Q: What does ML-r2SCAN+rVV10 give for the monolayer PbI2/Rh (100) interface?
A: The rigid work of separation is 1.95 J/m^2.